Machine-learning estimates, not calculations

Crystal	Space group	System	Functional	Remark	Result
hexagonal La2O3	P-3m1	Hf on La's site next to Li on La's site	surrogate DFT-HSE06	shallow levels aren't counted	transition level ε(2+/+) measured from the VBM 0.4 eV
orthorhombic F₃Y	Pnma	diffusion of interstitial B, triply positive	ML-DFT-r2SCAN	-	migration barrier 1.06 eV